Neural-network predictions for possibly hypothetical materials

| crystal | symmetry | method | formation energy [eV/atom] |
|---|---|---|---|
| Na₂PtTe₃ | C2/m | ML-r2SCAN+rVV10 | -0.65 |
| Na₃In₂Bi₅O₁₅ | R-3 | ML-r2SCAN+rVV10 | -1.35 |
| Sc₂GaW₃ | P3m1 | ML-DFT (r2SCAN) | -0.10 |
| Ba₅ZnSb₂As₂ | P3m1 | ML-DFT (r2SCAN) | -1.20 |
| NbNi₃AgTe | P-3m1 | ML-DFT (r2SCAN) | -0.15 |
| TaPt₇ | P4/mmm | ML-DFT (r2SCAN) | -0.44 |
| Hf₄Ni₂Al₅ | P2/m | ML-DFT (r2SCAN) | -0.46 |
| BaSnF4 | P4/mmm | ML-DFT (r2SCAN) | -3.28 |
| Ca2MnAlN3 | P63mc | ML-DFT (r2SCAN) | -1.07 |
| BaTi₆Se₈ | P-3 | ML-DFT (r2SCAN) | -1.46 |
| SiSn7Mo8O32 | I-42m | ML-r2SCAN+U | -1.93 |
| Sr₃AgSn₂ | Pnma | ML-DFT (r2SCAN) | -0.63 |
| ScCoCuTi2 | I-4m2 | ML-DFT (r2SCAN) | -0.14 |
| Ba₄CaY₃Te₈ | R-3m | ML-r2SCAN+rVV10 | -1.85 |
| HgBe₂TeS₂ | Cmc2₁ | ML-hybrid DFT (HSE06) | -0.68 |
| filled skutterudite NdPt₄Ge₁₂ | - | ML-DFT (r2SCAN) | -0.38 |
| Lu₃CrSn₂ | P3m1 | ML-DFT (r2SCAN) | -0.51 |
| Ba₂Zn₂AgBiO₆ | Immm | ML-DFT (r2SCAN) | -1.77 |
| Ra₄SnSb | P4/mmm | ML-DFT (r2SCAN) | -0.78 |
| Ba2ZnSi2S7 | C2/c | ML-r2SCAN+rVV10 | -1.46 |
| CaRhPdGe₂ | I-4m2 | ML-DFT (r2SCAN) | -0.75 |
| Zr₄Mg₃Rh₂ | P2/m | ML-DFT (r2SCAN) | -0.39 |
| La₇YZnNiIr₂ | P4/nmm | ML-DFT (r2SCAN) | -0.39 |
| FeRu₄Si | R-3m | ML-DFT (r2SCAN) | -0.08 |
| SrInGaO₄ | Pnma | ML-DFT (r2SCAN) | -2.32 |
| Er₄TaNb₂ | P-1 | ML-DFT (r2SCAN) | 0.09 |
| Mn3InFe2SbO10 | P-1 | ML-r2SCAN+U | -1.84 |
| Cs₂Cr₆S₉ | P-31m | ML-DFT (r2SCAN) | -1.13 |
| MgPd2Sn | Cmcm | ML-r2SCAN+rVV10 | -0.61 |
| Ga2S3 | Imm2 | ML-r2SCAN+rVV10 | -0.80 |
| C₂₀H₂₂CuCl₄O₈ | P-1 | ML-r2SCAN+rVV10 | -0.37 |
| Hg3SbAsS3 | P21/c | ML-r2SCAN+rVV10 | -0.19 |